Surrogate-model predictions

| Formula | Symmetry | System | Theory | Result |
|---|---|---|---|---|
| In2O3 | Ia-3 | Nb in interstitial configuration carrying total charge +1, bixbyite | ML-r2SCAN | kinetic barrier to long-range diffusion 1.82 eV |
| quartz (SiO2) | P3221 | nearest-neighbor pair of a vacancy on the silicon site and a carbon atom occupying an oxygen site | ML-HSE06 | binding energy of the pair in charge state -2 5.29 eV |